Surrogate-model predictions

We ran estimated r²SCAN+rVV10 on K2Te(111)/ZnAl2O4(111) and found that its work of separation is 1.71 J/m^2.
When Fm-3m HoS(100) on P42/mnm IrO2(110) is calculated with estimated r²SCAN+rVV10, the work of separation is 3.18 J/m^2.
We ran estimated r²SCAN+rVV10 on TaC(100)/YSb(100) and found that its work of separation is 1.09 J/m^2.
We ran estimated r²SCAN+rVV10 on InGaAs2(001) [zincblende (100)]/Mg2NF(001) and found that its work of separation is 1.01 J/m^2.
When hexagonal C(0001)/Ag(100) is calculated with estimated r²SCAN+rVV10, the work of separation is 0.45 J/m^2.
When TaN(10-10) [P-6m2]/BaS(100) is calculated with estimated r²SCAN+rVV10 (remark: this method failed a lab check: work of separation), the work of separation is 0.64 J/m^2.
We ran estimated r²SCAN+rVV10 on MgMoN2(0001)/Ca2Ge(100) and found that its work of separation is 2.21 J/m^2.
We ran estimated r²SCAN+rVV10 on Pnma Cs2S(001) on R-3 CaSnO3(10-14) and found that its work of separation is 0.79 J/m^2.
When α-W(100)/TiRe(100) is calculated with estimated r²SCAN+rVV10, the work of separation is 9.75 J/m^2.
When Fm-3m Cu(111) on I4/mmm ZrH2(112) is calculated with estimated r²SCAN+rVV10, the work of separation is 2.4 J/m^2.
We ran estimated r²SCAN+rVV10 on I4/mcm V5Si3(100) on Fm-3m ZrN(100) and found that its work of separation is 4.74 J/m^2.
We ran estimated r²SCAN+rVV10 on ScNi2(100)/CsF(100) (remark: this method failed a lab check: work of separation) and found that its work of separation is 1.04 J/m^2.